# Approximate values from a learned model for materials that may not exist

| crystal | symmetry | system | functional | remark | result |
|---|---|---|---|---|---|
| YGe on a BP(110) substrate | - | - | ML-r²SCAN with HSE06 band edges | this method failed a lab check | n-type barrier height 1.41 eV |
| MgLa on an InGaAs₂(110) substrate | - | - | ML-DFT-r2SCAN | - | γ_int -2.27 J m-2 |
| film of Zr(0001) on orthorhombic perovskite-type NaTaO₃(010) | - | - | ML-r²SCAN+rVV10 | this method failed a lab check | ideal work of separation 1.38 J m-2 |
| rhombohedral Ba₂SrWO₆ | R-3, #148 | K substituting for Ba (K_Ba), defect formation energy minimized over growth conditions | ML-r²SCAN with HSE06 band edges | further charges may be stable | formation energy with the Fermi level at midgap -0.04 eV |
| hexagonal LaSiO₃ | P6₃cm, #185 | evaluated at temperature T = 300 K | ML-r²SCAN+U | - | lattice thermal conductivity without isotope scattering 6.0 W/(m·K) |
| CrSiB glass (atomic ratio Cr:Si:B = 46:20:34, 2.527 g/cc) | - | - | ML-DFT-r2SCAN | a learned potential made the glass | static dielectric constant 16.9 |
| film of Pb(111) on Nb-terminated aluminium diboride-type NbB₂(0001) | - | - | ML-r²SCAN+rVV10 | this method failed a lab check | ideal work of separation 2.78 J m-2 |
| cubic Y₆Mg₂NH | Fm-3m, #225 | (221) slab | ML-DFT-r2SCAN | - | specific surface energy 1.21 J m-2 |
| triclinic CuMo₃O₄(PO₄)₃ | P-1, #2 | - | ML-r²SCAN+U | - | mh* 8.1 m0 |
| Ti–Zr–Mg–O glass (23.7 at.% Ti, 7.6 at.% Zr, 3.1 at.% Mg and 65.6 at.% O) | - | - | ML-DFT-r2SCAN | a learned potential made the glass | static dielectric constant 27.7 |
| orthorhombic Li₇In₄Ga₄AgTe₈Se₈ | Imm2, #44 | evaluated at temperature T = 300 K | ML-r²SCAN+rVV10 | - | lattice thermal conductivity without isotope scattering 2.28 W/(m·K) |
| CoSi₂(110) contact to 1L-WSi₂N₄ | - | - | ML-r²SCAN+rVV10 | - | unrelaxed W_sep 0.35 J m-2 |
| PdPb₂ on a ZnS(001) substrate | - | - | ML-DFT-r2SCAN | - | γ_int 0.68 J m-2 |
| Fm-3m Ni(100) on I-42d ZnGeP2(100) | - | - | ML-r²SCAN+rVV10 with HSE06 band edges | this method failed a lab check | n-type barrier height 1.35 eV |
| tetragonal Ge₃N₄ | P4/mmm, #123 | N antisite on the Ge site (N_Ge) | ML-DD-RSH-CAM | further charges may be stable | trap level Et − Ev (+/0) 1.19 eV |
| triclinic CoPd₇S₂ | P1, #1 | (001) slab | ML-RPBE | - | RPBE adsorption energy of OH 0.86 eV |